Estimates from a network trained on simulations for possibly hypothetical materials (not calculations).

| compound | space group | functional | static dielectric constant ε0 |
|---|---|---|---|
| LaBiMo2O9 | P-1 | ML-r2SCANh | 17.9 |
| La2ZnO4 | Fd-3m | ML-r2SCANh | 22.5 |
| AlMoO3 | P2_1/c | ML-r2SCAN+U and HSE06 | 10.3 |
| Li3NbO3 | R-3 | ML-r²SCAN | 15.3 |
| GaBN2 | P2 | ML-r²SCAN | 8.8 |
| Cu3Hg3B4O12 | R-3c | ML-r2SCANh | 7.4 |
| Zn7Al22O40 | P1 | ML-r²SCAN | 8.9 |
| AlIr2P2 | P3_221 | ML-r²SCAN | 45.5 |
| In2Hf2O7 | C2/m | ML-r²SCAN | 11.5 |
| lanthanum metaphosphate | C222_1 | ML-r²SCAN | 7.2 |
| CaGeN2 | Pna21 | ML-r²SCAN | 11.7 |
| Ba3Ra2Sn5O15 | Fmm2 | ML-PBEsol+U | 20.1 |
| BaNi7Pt4O16 | Ccc2 | ML-r²SCAN | 11.8 |
| Ba3ZnSiWO9 | P-6m2 | ML-HSE | 19.0 |
| Al2Co3H5O10 | Fmmm | ML-r2SCAN+U and HSE06 | 8.2 |
| iron vanadate | Pnma | ML-r2SCAN+U and HSE06 | 15.3 |